Estimated by a model fitted to DFT

Crystal, Theory, Remark, Result
Ta3B2(110) [P4/mbm]/ThGe(100) [Fm-3m] interface, surrogate r2SCAN+rVV10, -, interface separation energy 3.14 J/m²
TiB2(10-12) [P6/mmm]/Pt(100) [Fm-3m] interface, surrogate r2SCAN+rVV10, -, interface separation energy 5.55 J/m²
MoP(0001) [P-6m2]/InAs(100) [F-43m] interface, surrogate r2SCAN+rVV10, this method failed a lab check: work of separation, interface separation energy 3.5 J/m²
Ti2O(0001) [P-3m1]/BN(110) [F-43m] interface, surrogate r2SCAN+rVV10, this method failed a lab check: work of separation, interface separation energy 3.95 J/m²
P42/nmc HfO2(100) on Pm-3m K3OI(100), surrogate r2SCAN+rVV10, -, interface separation energy 1.68 J/m²
GaP(110) [F-43m]/LaTaO4(001) [P21/c] interface, surrogate r2SCAN+rVV10, -, interface separation energy 0.85 J/m²
W(110) [Im-3m]/CdS(100) [F-43m] interface, surrogate r2SCAN+rVV10, this method failed a lab check: work of separation, interface separation energy 2.55 J/m²
PtGe2(101) [Pnnm]/RbCaF3(110) [Pm-3m] interface, surrogate r2SCAN+rVV10, this method failed a lab check: work of separation, interface separation energy 0.57 J/m²
SrGa4(101) [I4/mmm]/TaSb2(20-1) [C2/m] interface, surrogate r2SCAN+rVV10, -, interface separation energy 1.39 J/m²
Ta3Al2C(100) [P4132]/C(100) [Fd-3m] interface, surrogate r2SCAN+rVV10, this method failed a lab check: work of separation, interface separation energy 3.88 J/m²
Cu2ZnSnS4(001) [I-4]/Si(100) [Fd-3m] interface, surrogate r2SCAN+rVV10, -, interface separation energy 1.93 J/m²
ZnCN2(110) [I-42d]/ZnWO4(010) [P2/c] interface, surrogate r2SCAN+rVV10, -, interface separation energy 0.61 J/m²
NbC(100) [Fm-3m]/Ti4O5(101) [I4/m] interface, surrogate r2SCAN+rVV10, -, interface separation energy 3.23 J/m²
OsO2(101) with a Pt3Sn(111) overlayer, surrogate r2SCAN+rVV10, "this method has passed no lab check, and failed one on pairs that react", work of interfacial separation per unit area 1.93 J/m²
R-3m RbErS2(0001) on R-3m Th3N4(01-15), surrogate r2SCAN+rVV10, -, interface separation energy 0.32 J/m²
OsAl2(101) [I4/mmm]/ZrO2(110) [Fm-3m] interface, surrogate r2SCAN+rVV10, -, interface separation energy 2.11 J/m²